{"formula": "CaBa2Ag2", "sg": "Cc", "case": "(101) surface", "xc": "ML-RPBE", "adsorption energy of N by RPBE [eV]": -0.86}
{"formula": "ZnCa2P2", "sg": "Pmmn", "case": "(101) surface plane", "xc": "an ML model of the study of adsorption in HSE06 (starting from r2SCAN's structures)", "adsorption energy of O by HSE06 [eV]": -0.19}
{"formula": "C4H8AgNO3S2", "sg": "P21/c", "case": "(110) surface plane", "xc": "an ML model of the study of adsorption in HSE06 (starting from r2SCAN+rVV10's structures)", "adsorption energy of CO by HSE06 [eV]": -0.12}
{"formula": "Ni3Ti", "sg": "Pm-3m", "case": "(210) surface plane", "xc": "ML-RPBE", "adsorption energy of N by RPBE [eV]": -0.50}
{"formula": "Sn2Ni2La", "sg": "I4/mmm", "case": "(103) surface plane", "xc": "ML-RPBE", "adsorption energy of CO by RPBE [eV]": -1.32}
{"formula": "GaNi7", "sg": "Fm-3m", "case": "(111) surface plane", "xc": "ML-r²SCAN", "adsorption energy of Cl by r2SCAN [eV]": -1.40}
{"formula": "Fe2Ir2Pd", "sg": "I4/mmm", "case": "(001) surface", "xc": "ML-RPBE", "adsorption energy of NH2 by RPBE [eV]": 0.26}
{"formula": "HgTlKS2", "sg": "P2/c", "case": "(010) surface plane", "xc": "an ML model of the study of adsorption in HSE06+D4 (starting from r2SCAN's structures)", "adsorption energy of F by HSE06+D4 [eV]": 0.68}
{"formula": "ordered ErTe0.5Se0.5", "sg": "R-3m", "case": "(10-17) surface plane", "xc": "ML-RPBE", "adsorption energy of CO by RPBE [eV]": -1.14}
{"formula": "WZrC2", "sg": "R-3m", "case": "(0001) surface plane", "xc": "an ML model of the study of adsorption in HSE06 (starting from r2SCAN's structures)", "adsorption energy of CO by HSE06 [eV]": -2.39}
{"formula": "InCu5", "sg": "C2/m", "case": "(001) surface plane", "xc": "an ML model of the study of adsorption in HSE06 (starting from r2SCAN's structures)", "adsorption energy of CO by HSE06 [eV]": -0.44}
{"formula": "Ag3BiTe4", "sg": "C2/m", "case": "(110) surface", "xc": "ML-RPBE", "adsorption energy of H by RPBE [eV]": 0.33}
{"formula": "yttrium sulfide (Y2S3)", "sg": "Fddd", "case": "(100) surface plane", "xc": "ML-RPBE", "adsorption energy of H by RPBE [eV]": 0.90}
{"formula": "NiPt6IrGe4", "sg": "I-42m", "case": "(001) surface plane", "xc": "ML-RPBE", "adsorption energy of O by RPBE [eV]": 1.28}
{"formula": "FePdB3", "sg": "Cmcm", "case": "(131) surface plane", "xc": "ML-RPBE", "adsorption energy of Cl by RPBE [eV]": -0.86}
{"formula": "WNbTe4", "sg": "Pmn21", "case": "(120) surface plane", "xc": "an ML model of the study of adsorption in HSE06 (starting from r2SCAN's structures)", "adsorption energy of O by HSE06 [eV]": 0.46}
{"formula": "BiRu", "sg": "P63/mmc", "case": "(10-11) surface plane", "xc": "an ML model of the study of adsorption in HSE06 (starting from r2SCAN's structures)", "adsorption energy of OH by HSE06 [eV]": 0.27}
{"formula": "ordered Zr0.5Ti0.5Sn", "sg": "Pmn21", "case": "(110) surface plane", "xc": "ML-r²SCAN", "adsorption energy of CO by r2SCAN [eV]": -1.86}
{"formula": "Zn3Ta3C", "sg": "Fd-3m", "case": "(111) surface plane", "xc": "ML-r²SCAN", "adsorption energy of H by r2SCAN [eV]": -1.42}
{"formula": "ZrCeGe2B", "sg": "P-6", "case": "(0001) surface plane", "xc": "ML-r²SCAN", "adsorption energy of OOH by r2SCAN [eV]": 1.31}
{"formula": "lanthanum molybdenum sulfide (LaMo6S8)", "sg": "I4mm", "case": "(100) surface plane", "xc": "ML-BEEF-vdW, on RPBE's structures", "adsorption energy of O by BEEF-vdW [eV]": -0.09}
{"formula": "ordered In0.5Ga0.5SiGeAu8", "sg": "P1", "case": "(111) surface plane", "xc": "ML-RPBE", "adsorption energy of N by RPBE [eV]": 0.57}
{"formula": "CuSc2S", "sg": "R-3m", "case": "(01-18) surface plane", "xc": "ML-RPBE", "adsorption energy of H by RPBE [eV]": -0.60}
{"formula": "W5Ir4Ni6", "sg": "I4/mmm", "case": "(001) surface plane", "xc": "an ML model of the study of adsorption in HSE06+D4 (starting from r2SCAN's structures)", "adsorption energy of CO by HSE06+D4 [eV]": -2.20}
{"formula": "PdRuLa2", "sg": "P4/mmm", "case": "(102) surface plane", "xc": "an ML model of the study of adsorption in HSE06 (starting from r2SCAN's structures)", "adsorption energy of NH3 by HSE06 [eV]": -0.76}
{"formula": "Pt2Pd6ZnIn7", "sg": "Fd-3m", "case": "(110) surface", "xc": "ML-RPBE", "adsorption energy of H by RPBE [eV]": -0.11}
{"formula": "Rb2Tl2Ni3F10", "sg": "P3m1", "case": "(11-20) surface", "xc": "ML-RPBE", "adsorption energy of OOH by RPBE [eV]": 4.09}
{"formula": "GaBe3C2", "sg": "P63/mmc", "case": "(10-10) surface plane", "xc": "ML-RPBE", "adsorption energy of H by RPBE [eV]": -0.31}
{"formula": "IrGeGa", "sg": "P21/c", "case": "(010) surface plane", "xc": "ML-RPBE", "adsorption energy of H by RPBE [eV]": -0.25}
{"formula": "ZnMg2Sb2", "sg": "Cmc21", "case": "(110) surface plane", "xc": "an ML model of the study of adsorption in HSE06+D4 (starting from r2SCAN+D4's structures)", "adsorption energy of CO by HSE06+D4 [eV]": -0.34}
{"formula": "Pt2SiCS2", "sg": "P21", "case": "(001) surface plane", "xc": "an ML model of the study of adsorption in HSE06 (starting from r2SCAN's structures)", "adsorption energy of S by HSE06 [eV]": 0.14}
{"formula": "EuPt2S4O16", "sg": "C2/m", "case": "(100) surface plane", "xc": "an ML model of the study of adsorption in HSE06+D4 (starting from r2SCAN's structures)", "adsorption energy of S by HSE06+D4 [eV]": 0.45}